Estimates from a network trained on simulations for known or invented materials:

[ML-DFT-HSE06] TaO(PO4) (tantalum oxide phosphate) in No. 33, point defect Va(O) (remark: further charges may be stable): (0/+1) charge transition level above the VBM = 4.27 eV
[ML-HSE06+SOC] GaAs0.6875P0.3125/Al0.5Ga0.5As0.75P0.25 on GaAs(110) (remark: this method failed a lab check): barrier height for electrons going from GaAs0.6875P0.3125 to Al0.5Ga0.5As0.75P0.25 = 0.18 eV
[ML-r²SCAN+rVV10] Rb2VPN4 in F-43m: bulk modulus = 126 GPa
[ML-r²SCAN+rVV10] monolayer PtS2 on Al(100): unrelaxed work of separation W_sep = 0.82 J/m2